# Output of a DFT surrogate for real and hypothetical materials

Task: estimate the ML-r2SCAN and HSE06 result for ZrCu2F8 (I222).
Answer: largest shear d 2.78 pC/N

Q: What does ML-r2SCAN+rVV10 and r2SCAN give for Sr3GeSe4 (Pmm2)?
A: The largest shear d is 32.4 pC/N.

Task: estimate the ML-r2SCAN result for In7S10 (R32).
Answer: largest shear d 14.1 pC/N

Q: What does ML-r2SCAN+U and HSE06 give for BaCo2V2O8 (I41cd)?
A: The largest shear d is 5.9 pC/N.

Task: estimate the ML-r2SCAN result for Cd4NiS5 (R3m).
Answer: largest shear d 11.8 pC/N

Task: estimate the ML-r2SCAN result for lead zirconate titanate 50/50 (Cm).
Answer: largest shear d 235 pC/N

Task: estimate the ML-r2SCAN result for Hf5ZnCa3O14 (P321).
Answer: largest shear d 6.5 pC/N

Q: What does ML-r2SCAN give for Zn2HgMg2S5 (I-4m2)?
A: The largest shear d is 11.9 pC/N.

Task: estimate the ML-r2SCAN+U and HSE06 result for LuMn3GaO8 (P21).
Answer: largest shear d 6.0 pC/N

Q: What does ML-r2SCAN give for AuSi3P2 (P1)?
A: The largest shear d is 5.0 pC/N.

Q: What does ML-PBEsol+U give for VAg3F8 (Pmc21)?
A: The largest shear d is 44 pC/N.

Task: estimate the ML-r2SCAN result for SnZr7Te2O6F8 (P-43m).
Answer: largest shear d 12.3 pC/N